Surrogate-model predictions

## Fd-3m HfW2(100) on Fd-3m NdPt2(100)
estimated r²SCAN+rVV10 results
work of separation (WoS): 5.2 J/m2

## P4/mmm MnPt(110) on I4/mmm NbGa3(101)
estimated r²SCAN+rVV10 results
work of separation (WoS): 3.38 J/m2

## Ca(001) on Li2O(111) (antifluorite structure)
estimated r²SCAN+rVV10 results
remark: this method failed a lab check: a work of adhesion's change between two substrates
interfacial cleavage energy: 0.42 J/m2

## film of MgPd(100) (Pm-3m) on Ti3AlC2(0001) (P63/mmc)
estimated r²SCAN+rVV10 results
work of separation (WoS): 4.08 J/m2

## P213 ZrOS(110) on P42/mnm SnO2(100)
estimated r²SCAN+rVV10 results
work of separation (WoS): 1.28 J/m2

## film of YSi2(11-20) (P6/mmm) on Ca(111) (Fm-3m)
estimated r²SCAN+rVV10 results
work of separation (WoS): 1.85 J/m2

## film of ZnGa2O4(110) (Fd-3m) on AlSb(110) (F-43m)
estimated r²SCAN+rVV10 results
work of separation (WoS): 1.56 J/m2

## P42/mnm IrO2(100) on P21/c LaTaO4(001)
estimated r²SCAN+rVV10 results
remark: this method failed a lab check: work of separation
work of separation (WoS): 1.59 J/m2

## Pm-3m RuAl(111) on P21/m HfSe3(001)
estimated r²SCAN+rVV10 results
remark: this method failed a lab check: work of separation
work of separation (WoS): 2.24 J/m2

## film of CuAu(110) (P4/mmm) on Sr4As2O(001) (I4/mmm)
estimated r²SCAN+rVV10 results
remark: this method failed a lab check: work of separation
work of separation (WoS): 1.32 J/m2

## Im-3m W(110) on P-4m2 AlGaAs2(112) [zincblende (110)]
estimated r²SCAN+rVV10 results
remark: this method failed a lab check: work of separation
work of separation (WoS): 2.85 J/m2

## film of LaPb3(110) (Pm-3m) on Co(0001) (P63/mmc)
estimated r²SCAN+rVV10 results
work of separation (WoS): 2.27 J/m2

## Pmmn RuB2(100) on I41/amd YSi2(103)
estimated r²SCAN+rVV10 results
work of separation (WoS): 2.61 J/m2

## film of Mo(110) (Im-3m) on Rb2P3(111) (Fmmm)
estimated r²SCAN+rVV10 results
remark: this method failed a lab check: work of separation
work of separation (WoS): 1.91 J/m2

## Nb(110) on CaTiO3(100) (orthorhombic perovskite structure)
estimated r²SCAN+rVV10 results
remark: this method failed a lab check: a work of adhesion's change between two substrates
interfacial cleavage energy: 2.06 J/m2

## Fm-3m ThN(100) on Pnma IrGe(011)
estimated r²SCAN+rVV10 results
work of separation (WoS): 2.77 J/m2